Machine-learning estimates, not calculations

crystal	symmetry	case	functional	result
Al2O3	R-3c	interstitial bismuth diffusion, corundum, charge +1	ML-r2SCAN	migration enthalpy 1.96 eV
wurtzite GaN	-	Zr interstitial, q = +2	surrogate HSE06	migration enthalpy 1.81 eV
LaAlO3	R-3c	As migration by the interstitial mechanism, rhombohedral, charge +1	ML-estimated HSE06	migration barrier 1.5 eV
diamond	-	Si_C–V_C pair carrying total charge -1	estimated HSE06	kinetic barrier to long-range diffusion 7.9 eV
SiGe, ordered as zinc blende (the real alloy is random)	-	Zr on interstitial sites with charge +4	ML-predicted r2SCAN	long-range migration barrier 1.9 eV
SnO	P4/nmm	mobile interstitial Ti in the +4 charge state, tetragonal	estimated r2SCAN	rate-limiting migration barrier 1.06 eV
SiC	P63mc	gold hopping via vacancies, 4H, on Si's site, paired with a vacancy of Si, charge +1	ML-estimated r2SCAN	kinetic barrier to long-range diffusion 4.55 eV
ZrSiO4	-	Ti_i [0], zircon-type	ML-predicted r2SCAN	hopping barrier for long-range diffusion 0.64 eV
silicon	-	Zr atom at an interstitial site [+1]	surrogate r2SCAN	migration energy 2.37 eV
HfO2	-	Cu(i)(0), polar orthorhombic	estimated HSE06	hopping barrier for long-range diffusion 1.23 eV
orthorhombic NiSi	-	O_Si–V_Si pair	ML-estimated r2SCAN	activation energy for migration 1.45 eV
ZnO	P63mc	interstitial N atom in charge state -1, wurtzite	estimated HSE06	energy barrier for diffusion (excluding formation) 1.71 eV
WC-type TaN	-	Te(Ta) diffusing via V(Ta)	ML-predicted r2SCAN	migration barrier 3.91 eV
orthorhombic YF3	-	interstitial Pt atoms, q = 0	ML-estimated HSE06	long-range migration barrier 1.09 eV
La2O3	-	La-site Cd with an adjacent La vacancy with charge -4, hexagonal	surrogate r2SCAN	migration barrier 1.45 eV
GeO2	P3121	C migration by the vacancy mechanism, α-quartz, on O's site, paired with a vacancy of O, charge 0	ML-estimated HSE06	activation energy for migration 3.17 eV
Ge	-	Pd_int in charge state +2, diamond-cubic	estimated HSE06	rate-limiting migration barrier 0.51 eV
ZnS	F-43m	vacancy-mediated Re diffusion, zinc-blende, on Zn's site, paired with a vacancy of Zn, charge -2	ML-estimated r2SCAN	migration barrier 1.66 eV
BAs	F-43m	interstitial Mn atom in the +2 charge state, zinc-blende	estimated r2SCAN	migration enthalpy 1.82 eV
BeO	P63mc	interstitial gold diffusion, wurtzite, charge +1	estimated r2SCAN	energy barrier for diffusion (excluding formation) 0.65 eV
SnO2	P42/mnm	C_int carrying total charge +2, rutile	estimated HSE06	kinetic barrier to long-range diffusion 1.37 eV
MgO	-	Te interstitial [-2], rock-salt	surrogate r2SCAN	activation energy for migration 1.71 eV
Sc2O3	Ia-3	Sb migration by the interstitial mechanism, bixbyite, charge +5	estimated r2SCAN	migration barrier 2.43 eV
GaP	F-43m	lanthanum migration by the interstitial mechanism, zinc-blende, charge +3	ML-estimated r2SCAN	migration barrier 1.45 eV
β-Si3N4	-	O_int(+2)	ML-estimated HSE06	migration energy 1.47 eV
AlAs	F-43m	He migration by the interstitial mechanism, zinc-blende, charge 0	estimated r2SCAN	energy barrier for diffusion (excluding formation) 0.88 eV
Y3Al5O12	-	Fe in interstitial configuration carrying total charge 0, garnet	ML-estimated HSE06	rate-limiting migration barrier 0.51 eV
ZrO2	P42/nmc	Ga migration by the vacancy mechanism, tetragonal, on Zr's site, paired with a vacancy of Zr, charge -5	ML-predicted HSE06	migration barrier 2.8 eV
CaF2	-	vacancy-assisted Sb on Ca sites (with V_Ca) with charge -1, fluorite-type	ML-r2SCAN	migration barrier 2.08 eV
WS2	-	In interstitial in charge state +1, bulk 2H	ML-r2SCAN	migration enthalpy 1.49 eV
orthorhombic Si2N2O	-	S(i) with charge +1	estimated r2SCAN	rate-limiting migration barrier 0.7 eV
TaC	Fm-3m	lithium migration by the vacancy mechanism, rock-salt, on Ta's site, paired with a vacancy of Ta	ML-estimated r2SCAN	diffusion barrier 4.28 eV